Estimated by a model fitted to DFT

surrogate r2SCAN+rVV10 run on P4/mbm Mo3B2 (201)/Pnnm PtGe2 (110) finished: work of separation = 2.82 J/m2
surrogate r2SCAN+rVV10 run on P4/mmm FePt (100)/Fm-3m LaS (100) finished: work of separation = 1.9 J/m2
surrogate r2SCAN+rVV10 run on Pm-3n W (111)/P-3m1 Pd3P2S8 (0001) (remark: this method failed a lab check: work of separation) finished: work of separation = 2.88 J/m2
surrogate r2SCAN+rVV10 run on P4/mmm TiAlN2(001) [rock salt (100)] on Fm-3m Ca(110) finished: work of separation = 0.79 J/m2
surrogate r2SCAN+rVV10 run on P-42_1c Pd4Se (110)/Cmc2_1 Ag5SbS4 (110) (remark: this method failed a lab check: work of separation) finished: work of separation = 2.03 J/m2
surrogate r2SCAN+rVV10 run on Fm-3m TaC (100)/P6/mmm LaCu2 (10-10) finished: work of separation = 2.27 J/m2
surrogate r2SCAN+rVV10 run on C2/m Ni3Sn4 (100)/Pm-3m TbMg (100) finished: work of separation = 3.22 J/m2
surrogate r2SCAN+rVV10 run on Fm-3m Al (100)/P6_3/mcm Hf5Si3 (10-10) finished: work of separation = 3.59 J/m2
surrogate r2SCAN+rVV10 run on Pnma Ca2SiO4 (100)/R-3m SrNiF6 (11-20) finished: work of separation = 0.9 J/m2
surrogate r2SCAN+rVV10 run on P-3m1 CaZn2P2(10-11) on Cmcm BaZnOS(010) finished: work of separation = 0.49 J/m2
surrogate r2SCAN+rVV10 run on Cmcm CaAg (111)/Fm-3m TiN (100) finished: work of separation = 1.11 J/m2
surrogate r2SCAN+rVV10 run on F-43m LiZnP(110) on Pnma SrGd2O4(001) finished: work of separation = 0.74 J/m2
surrogate r2SCAN+rVV10 run on I4mm BaSrTi2O6 (100) [perovskite (110)]/Cmc2_1 Sr2Nb2O7 (010) finished: work of separation = 0.95 J/m2
surrogate r2SCAN+rVV10 run on F-43m Li2AgSb (110)/Pa-3 RuTe2 (110) finished: work of separation = 1.2 J/m2
surrogate r2SCAN+rVV10 run on Pm-3m ScRh3 (100)/P6_3/mmc Zr2InN (0001) finished: work of separation = 5.88 J/m2
surrogate r2SCAN+rVV10 run on Sr(001) on Ti-ended Ti3SiC2(0001) (312 MAX structure) (remark: this method has passed no lab check, and failed one on pairs that react) finished: work of separation = 1.58 J/m2
surrogate r2SCAN+rVV10 run on Fm-3m Cu(111) on P4/nmm BiOI(001) (remark: this method failed a lab check: work of separation) finished: work of separation = 0.45 J/m2
surrogate r2SCAN+rVV10 run on Pnma Co2Si(100) on Pm-3m LaPb3(100) finished: work of separation = 2.86 J/m2
surrogate r2SCAN+rVV10 run on Fm-3m TaN(100) on P-4m2 AlInAs2(100) [zincblende (110)] (remark: this method failed a lab check: work of separation) finished: work of separation = 1.22 J/m2
surrogate r2SCAN+rVV10 run on Pnma ZrPtGe (001)/F-43m Li2AgSb (100) (remark: this method failed a lab check: work of separation) finished: work of separation = 2 J/m2
surrogate r2SCAN+rVV10 run on Cmce BaSiN2 (010)/R3c BiFeO3 (11-20) finished: work of separation = 0.75 J/m2
surrogate r2SCAN+rVV10 run on Fm-3m BaS (100)/Aea2 Si2CN4 (100) finished: work of separation = 1.07 J/m2
surrogate r2SCAN+rVV10 run on β-gallia-type Ga2O3 (100)/Al (111) interface (remark: this method failed a lab check: a work of adhesion's change between two substrates) finished: work of separation = 0.81 J/m2
surrogate r2SCAN+rVV10 run on R-3m AgScO2 (01-12)/I-42d ZnSnSb2 (100) finished: work of separation = 0.37 J/m2
surrogate r2SCAN+rVV10 run on F-43m ZnS (110)/P2_1/c LaTaO4 (001) finished: work of separation = 0.89 J/m2
surrogate r2SCAN+rVV10 run on Cmcm YGe (010)/I-42d MgSiAs2 (110) (remark: this method failed a lab check: work of separation) finished: work of separation = 1.53 J/m2
surrogate r2SCAN+rVV10 run on TiB (101)/Co (0001) interface (remark: this method has passed no lab check, and failed one on pairs that react) finished: work of separation = 3.85 J/m2
surrogate r2SCAN+rVV10 run on P-6m2 MoC (10-10)/F-43m ZrCoBi (100) (remark: this method failed a lab check: work of separation) finished: work of separation = 3.48 J/m2
surrogate r2SCAN+rVV10 run on P6_3/mmc Sm (0001)/Pm-3m ScPt (111) finished: work of separation = 2.95 J/m2
surrogate r2SCAN+rVV10 run on Fm-3m Cu(111) on P-3m1 La2O2Se(01-11) (remark: this method failed a lab check: work of separation) finished: work of separation = 1 J/m2
surrogate r2SCAN+rVV10 run on Fm-3m K2Se (110)/C2/c Nb2O5 (100) finished: work of separation = 0.49 J/m2
surrogate r2SCAN+rVV10 run on Fd-3m Ge(111) on P4/nmm BaHI(001) finished: work of separation = 0.43 J/m2